Estimated by a model fitted to DFT

estimated r²SCAN+rVV10 gives I4/mcm Hf2Si(101) on Fm-3m Al(110) an interface separation energy of 3.09 J/m^2.

estimated r²SCAN+rVV10 gives the cubic germanium(100)/tetragonal thorium oxytelluride (001) interface an interface separation energy of 0.94 J/m^2.

estimated r²SCAN+rVV10 predicts that the cubic iron(110)/tetragonal TiAlN2(110) [rock salt (100)] interface has an interface separation energy of 2.45 J/m^2.

estimated r²SCAN+rVV10 predicts that the cubic sodium selenide (110)/cubic thallium hexachloroplatinate (110) interface has an interface separation energy of 0.41 J/m^2.

estimated r²SCAN+rVV10 predicts that the hexagonal gadolinium indate (10-10)/half-Heusler niobium iron antimonide (110) interface has an interface separation energy of 2.03 J/m^2.

estimated r²SCAN+rVV10 gives the interface between strontium(111) and calcium molybdate (112) (scheelite structure) (remark: this method failed a lab check: a work of adhesion's change between two substrates) a work of interfacial separation per unit area of 1.22 J/m^2.

estimated r²SCAN+rVV10 gives the monoclinic zirconium tritelluride (001)/hexagonal Sc5Ge3(10-10) interface an interface separation energy of 2.02 J/m^2.

estimated r²SCAN+rVV10 predicts that the cubic rhodium silicide (110)/orthorhombic germanium difluoride (011) interface (remark: this method failed a lab check: work of separation) has an interface separation energy of 0.53 J/m^2.

estimated r²SCAN+rVV10 predicts that I4/mcm TiSb2(101) on P-3m1 PtTe2(0001) has an interface separation energy of 0.78 J/m^2.

estimated r²SCAN+rVV10 predicts that the face-centered cubic gold(100)/NaCl-type indium monotelluride (111) interface has an interface separation energy of 1.69 J/m^2.

estimated r²SCAN+rVV10 gives the interface between molybdenum(110) and magnesium fluoride (100) (rutile structure) (remark: this method failed a lab check: a work of adhesion's change between two substrates) a work of interfacial separation per unit area of 0.62 J/m^2.

estimated r²SCAN+rVV10 gives the interface between osmium(0001) and dimolybdenum boride (101) (CuAl2 structure) (remark: this method has passed no lab check, and failed one on pairs that react) a work of interfacial separation per unit area of 5.39 J/m^2.

estimated r²SCAN+rVV10 predicts that the tetragonal diplatinum silicide (101)/cubic lead telluride (111) interface (remark: this method failed a lab check: work of separation) has an interface separation energy of 1.08 J/m^2.

estimated r²SCAN+rVV10 gives the interface between ruthenium aluminide (110) and strontium molybdate (001) (scheelite structure) (remark: this method failed a lab check: a work of adhesion's change between two substrates) a work of interfacial separation per unit area of 0.9 J/m^2.

estimated r²SCAN+rVV10 predicts that I4/mmm TiAl3(001) on P6/mmm YGa2(10-11) has an interface separation energy of 2.61 J/m^2.

estimated r²SCAN+rVV10 gives the cubic TmAu(100)/orthorhombic phosphorus(010) interface (remark: this method failed a lab check: work of separation) an interface separation energy of 2.21 J/m^2.